* Pt(100)/InP(100) stack, coincidence cell 2: ML-r2SCAN+rVV10 (remark: this method failed a lab check) work per unit area to separate the interface into two free surfaces 3.88 J m⁻²
* KCl(100)/InSe(0001) [P63/mmc] stack: ML-r2SCAN+rVV10 (remark: this method failed a lab check) work per unit area to separate the interface into two free surfaces 0.18 J m⁻²
* Fm-3m TaN(100) on Pn-3m Cu2O(111): ML-r2SCAN+rVV10 (remark: this method failed a lab check) work per unit area to separate the interface into two free surfaces 2.41 J m⁻²
* P42/mnm IrO2(101) on P63mc AlN(0001)B, fit 2: ML-r2SCAN+rVV10 (remark: this method failed a lab check) work per unit area to separate the interface into two free surfaces 3.54 J m⁻²